film of Be₂C(111) on Bi₂Se₃(0001)
functional: ML-r2SCAN+rVV10 with HSE06 band edges
conduction band step from Bi₂Se₃ to Be₂C: 2.70 eV

CaRh₂B₂C [I4/mmm]
functional: ML-r2SCAN
ε″ (interband, 3 eV): 11.4

SrTi₄(AsO₄)₆ [R3̄]
functional: ML-r2SCAN
in-plane electron effective mass m*ab: 13.4 mₑ

Pd3In [I4/mmm]
functional: ML-r2SCAN
spectral width of the hyperbolic regime: 0.000 eV

Sr₅Al₂Ge₂N₈ [Pbcn]
functional: ML-r2SCAN shifted to the HSE06 gap
photon energy hν at the 1 per micron onset of direct absorption: 3.66 eV

VNi₂–InGaP₂(110) interface
functional: ML-r2SCAN with HSE06 band edges
remark: this method failed a lab check
EF − Ev at the interface: 0.97 eV

MgMnPt₂C [P4/mmm]
functional: ML-r2SCAN
real permittivity ε′ at 633 nm: 2.0

BiGeSbO₅ [Cc]
functional: ML-r2SCAN+rVV10
cohesive energy Ec including the spin-orbit interaction: 4.33 eV per atom